Approximate values from a learned model for known or invented materials (not first-principles results).

a-C42W58 (2.539 g/cm3)
functional: ML-r2SCAN
remark: a learned potential made the glass
static dielectric constant: 16.1

amorphous 40.2Al2O3-38.4Sc2O3-21.4ZrO2 (mol%)
functional: ML-r2SCAN
remark: a learned potential made the glass
static dielectric constant: 15.2

amorphous Hf72P28 oxynitride with 44% N
functional: ML-r2SCAN
remark: a learned potential made the glass
static dielectric constant: 18.1

amorphous 50.4Al2O3-47.3TiO2-2.3Ta2O5 (mol%)
functional: ML-r2SCAN
remark: a learned potential made the glass
static dielectric constant: 13.9

a-Si0.58Zr0.29Al0.13O0.774N0.774
functional: ML-r2SCAN
remark: a learned potential made the glass
static dielectric constant: 12.1

amorphous 58.7SiO2-16.2Na2O-21.6SrO-3.6Y2O3 (mol%)
functional: ML-r2SCAN
remark: a learned potential made the glass
static dielectric constant: 7.7

amorphous Ag86Zn14 oxide
functional: ML-r2SCAN
remark: a learned potential made the glass
static dielectric constant: 17.4

amorphous Ge69Nb22Bi9 oxide
functional: ML-r2SCAN
remark: a learned potential made the glass
static dielectric constant: 9.2

amorphous 91.3ZrO2-8.7Lu2O3 (mol%)
functional: ML-r2SCAN
remark: a learned potential made the glass
static dielectric constant: 22.5

amorphous Se46Ge35Zn19 oxide
functional: ML-r2SCAN
remark: a learned potential made the glass
static dielectric constant: 8.2

amorphous P oxynitride with 55% N
functional: ML-r2SCAN
remark: a learned potential made the glass
static dielectric constant: 6.79

a-Si0.73B0.27O0.992N0.582
functional: ML-r2SCAN
remark: a learned potential made the glass
static dielectric constant: 4.95